The numbers that follow are not calculations or measurements: all are machine-learned estimates of what the specified method would give. Some random noise has been added.

For Sb on a host lattice site at the silicon(001) face beneath a layer of purple plague (remark: an idealized interface), we find the ML-estimated r2SCAN bulk-to-interface transfer energy (dopant energy at the best interface site minus that in the semiconductor) to be about -1.29 eV.
[ML-estimated r2SCAN] The bulk-to-interface segregation energy for an interface between Ti3Ir and silicon(110) containing the Au_i defect (remark: an idealized interface) is about -2.35 eV.
In ML-estimated r2SCAN, the segregation energy (negative when the best interface site is more stable than a site inside the semiconductor) associated with the amorphous Al2Ti2O7/silicon(001) heterointerface hosting Bi on a host lattice site (remark: an idealized interface; a learned potential made the glass) is about -0.3 eV.
Next is an interstitial Na atom in the interfacial region of amorphous scandium oxide/Si3Ge(001) (remark: an idealized interface; a learned potential made the glass), where ML-estimated r2SCAN puts the interfacial segregation energy (energy at the preferred interface site, taking the semiconductor interior as zero) at -3.2 eV.
Property: segregation energy (dopant energy at the best interface site minus that inside the semiconductor); system: S on the Si sublattice at the interface between Ti2In5 (relaxed from COD 7222709) and silicon(111) (remark: an idealized interface); ML-estimated r2SCAN value: -2.36 eV.
If ML-estimated r2SCAN is used for an interstitial Zn atom at an interface site in the Ni3Ge (Cu3Au type)/germanium(111) stack (remark: an idealized interface), the resulting interface segregation energy is about -1.9 eV.
The predicted segregation energy (energy change on moving the dopant from inside the semiconductor to its most stable interface site) for a substitutional Ge atom placed at the silver (fcc)-on-silicon(110) interface (remark: an idealized interface), using ML-estimated r2SCAN, is -0.22 eV.
With exchange and correlation described by ML-estimated r2SCAN, the solute segregation energy (energy with the dopant at its preferred interface site less that with it in the semiconductor) for amorphous yttrium zirconate on Si3Ge(001) with one B atom in place of a host Si atom at the interface (remark: an idealized interface; a learned potential made the glass) is -0.33 eV.
Entry for the zirconium monoarsenide (relaxed from COD 9008970)/silicon(111) heterointerface hosting Ge on a host lattice site (remark: an idealized interface): ML-estimated r2SCAN dopant segregation energy (best interface site relative to the semiconductor interior, negative if the interface is preferred) = about -0.6 eV.
In the case of the Nb_i defect at the plane of contact between europium disilicide and germanium(110) (remark: an idealized interface), the segregation energy (energy change on moving the dopant from inside the semiconductor to its most stable interface site) from ML-estimated r2SCAN is -4.17 eV.
For the titanium aluminide/silicon(111) heterointerface hosting an interstitial Mo atom (remark: an idealized interface), the ML-estimated r2SCAN interface segregation energy (lowest-energy interface site minus semiconductor bulk site) is -2.58 eV.
The ML-estimated r2SCAN solute segregation energy (energy with the dopant at its preferred interface site less that with it in the semiconductor) for Mg at a site normally held by Si at the interface of silicon(111) with an overlayer of Yb3Ge5 (remark: an idealized interface) is -1.5 eV.
ML-estimated r2SCAN predicts the interfacial segregation energy (energy at the preferred interface site, taking the semiconductor interior as zero) for C on the Ge sublattice at the germanium(001) face beneath a layer of yttrium (hcp) (remark: an idealized interface) to be -1.6 eV.
The ML-estimated r2SCAN prediction for the interface segregation energy (lowest-energy interface site minus semiconductor bulk site) of Sc at an interstitial site at the interface that germanium(001) forms with nickel diarsenide (remark: an idealized interface) is about -3.01 eV.
The entry for substitutional Be at an interface site in the yttrium/silicon(110) stack (remark: an idealized interface) records the ML-estimated r2SCAN minimum segregation energy (interface minus semiconductor interior, at the most favourable site) as -1.9 eV.
